Calculated results with some random noise added

cubic BN, C_B substitution paired with a missing boron atom by approximate HSE06 → -1/-2 level below the conduction band minimum 2.49 eV
4H-SiC (P63mc), V_C defect adjacent to an extra H atom between lattice sites by approximate HSE06 → ε(0/-1) measured down from the conduction band edge 0.6 eV
monoclinic HfO2, extra Li atom between lattice sites and one Ti atom in place of a host Hf atom on neighbouring sites by approximate HSE06 → E_C − ε(+1/0) 2.43 eV
diamond, Mg replacing a C atom next to O substituting for C by approximate HSE06 → CBM-referenced depth of ε(0/-1) 2.82 eV
zinc-blende ZnSe, Al_Zn-In_Zn complex by approximate HSE06 → E_C − ε(+2/0) 0.44 eV
hafnon, HfSiO4, N-on-O substitution and a single P atom replacing Si side by side by approximate HSE06 → +1/0 thermodynamic level below the CBM 6.07 eV
rutile GeO2 (P42/mnm), nearest-neighbour pair of H at an interstitial site and one H atom in an interstitial position by approximate HSE06 (remark: at or just beyond a band edge in HSE06) → distance of the +2/0 level below the conduction band -0.09 eV
zircon-type ZrSiO4, F_O substitutional defect and a single N atom replacing O side by side by approximate HSE06 (remark: the host may rearrange around F_O–N_O(-2)) → transition level below conduction band (0/-2) 0.85 eV
zinc-blende CdTe, interstitial H by approximate HSE06 → distance of the +1/-1 level below the conduction band 0.47 eV
cubic Y2O3 (Ia-3), Hf on Y's site next to N on O's site by approximate HSE06 (remark: at or just beyond a band edge in HSE06) → -1/-2 thermodynamic level below the CBM -0.01 eV
cubic In2O3, Mg on In's site next to N on O's site by approximate HSE06 → depth of the +2/+1 level below the CBM 0.3 eV
wurtzite ZnO, empty Zn lattice site adjacent to the Ga-on-Zn substitution by approximate HSE06 → charge transition level (+1/0) below the conduction band minimum 2.03 eV
α-Al2O3, F replacing an O atom paired with La substituting for Al by approximate HSE06 → +2/+1 level below the conduction band minimum 7.59 eV
monoclinic ZrO2, Al substituting for Zr paired with a V_O vacancy by approximate HSE06 → transition level below conduction band (0/-1) 0.84 eV
HfZrO4 (Pc), carbon at an oxygen site next to tungsten substituting for hafnium, an ordered alloy by approximate HSE06 (remark: the host may rearrange around C_O–W_Hf(+8); C_O–W_Hf(+8) may not be converged; the host may rearrange around C_O–W_Hf(+6); C_O–W_Hf(+6) may not be converged) → +8/+6 transition level relative to the CBM (downward) 3.59 eV